Task: estimate the ML-r2SCAN meta-GGA result for the (10$\bar{1}$1) facet of Bi$_3$S$_2$Sb$_2$ in R$\bar{3}$m.
Answer: *H$_2$O adsorption energy ΔE from r2SCAN -0.38 eV

Q: What does ML-r2SCAN meta-GGA give for the (001) facet of Au$_2$HfMgO$_4$ in Pbcn?
A: The *H$_2$O adsorption energy ΔE from r2SCAN is -0.99 eV.

Task: estimate the ML-RPBE result for the (01-15) surface of Ti16Hf5N3 in R-3c.
Answer: DFT (RPBE) adsorption energy for O* -3.50 eV

Q: What does ML-RPBE give for the (01$\bar{1}$1) facet of NNp$_8$O$_2$ in P3?
A: The DFT (RPBE) adsorption energy for N* is -2.21 eV.